Calculated results with some random noise added

compound, space group, case, theory, remark, result
3C-SiC, F4̄3m, "interstitial vanadium diffusion, charge state 0, unpaired electrons: 5", approximate r²SCAN, "In r2SCAN, at the highest saddle, a mostly filled level lies 0.13 eV above the host's conduction edge, so with that method's gap the defect may not hold this charge there; If the spin changes on the way, to 3 unpaired electrons, the barrier in r2SCAN could be as low as 2.88 eV; If the spin changes on the way, to 3 unpaired electrons, the barrier in HSE06 could be as low as 2.90 eV; If the spin changes on the way, to 1 unpaired electrons, the barrier in r2SCAN in the smaller cell could be as low as 3.09 eV", migration barrier (in all three dimensions) 3.74 eV
monoclinic HfO2, P21/c, F on O's site next to S on O's site, approximate HSE06, a level of F_O–S_O may be missing, binding energy (positive if they attract) (between neutral defects) 0.44 eV
alpha-Al2O3, R-3c, La on Al's site next to Ti on Al's site, approximate HSE06, -, binding energy (positive if they attract) (Fermi level at the conduction band's bottom) 0.1 eV